Calculated results with some random noise added

1. m-ZrO2, C on the O site paired with Mg on the Zr site: approximate hybrid DFT (HSE06) binding energy (positive if they attract) (Fermi level at mid-gap) 2.79 eV
2. rutile TiO2 (P4_2/mnm), F–vacancy pair moving on the O sublattice, 3+ charge state: approximate hybrid DFT (HSE06) (remark: The guest and the vacancy have formal charges of one sign, so they may repel, and be kept together only by the definition) migration barrier (in all three dimensions) 1.51 eV
3. wurtzite ZnO (P6_3mc), Si–vacancy pair moving on the Zn sublattice, neutral charge state: approximate hybrid DFT (HSE06) migration barrier (within the (0 0 1) plane) 2.4 eV
4. alpha-Al2O3, C on the Al site paired with La on the Al site: approximate hybrid DFT (HSE06) transition level below conduction band (0/-1) 3.18 eV
5. monoclinic HfO2 (P2_1/c), Zr on the Hf site paired with a Hf monovacancy: approximate hybrid DFT (HSE06) (remark: the host may rearrange around Zr_Hf–v_Hf(0); the host may rearrange around v_Hf(0)) binding energy (positive if they attract) (Zr_Hf(0) + v_Hf(0) → Zr_Hf–v_Hf(0)) -0.11 eV
6. α-quartz SiO2 (P3221), C on O's site next to interstitial Li: approximate hybrid DFT (HSE06) transition level above valence band (0/-1) 4.36 eV
7. diamond-cubic Ge (Fd-3m), Ga on Ge's site next to S on Ge's site: approximate hybrid DFT (HSE06) transition level above valence band (+1/0) 0.91 eV
8. diamond cubic Si, N–vacancy pair: approximate hybrid DFT (HSE06) binding energy (positive if they attract) (N_Si(0) + v_Si(-1) → N_Si–v_Si(-1)) 2.29 eV